Machine-learning estimates, not calculations

{"compound": "wurtzite-stannite Cu₂CdSiS₄(010) deposited on trigonal SnS₂(0001)", "method": "ML-r2SCAN+rVV10", "interface separation energy [J m⁻²]": 0.3}
{"compound": "tetragonal CrO₂(110) deposited on tetragonal Ga₂Te₅(100)", "method": "ML-r2SCAN+rVV10", "remark": "this method failed a lab check: work of separation", "interface separation energy [J m⁻²]": 0.5}
{"compound": "Fm-3m Rh2P(110) on R-3m NaYS2(10-11)", "method": "ML-r2SCAN+rVV10", "remark": "this method failed a lab check: work of separation", "interface separation energy [J m⁻²]": 1.1}
{"compound": "Pm-3n Nb3Sn(111) on Fm-3m AcH2(111)", "method": "ML-r2SCAN+rVV10", "interface separation energy [J m⁻²]": 2.2}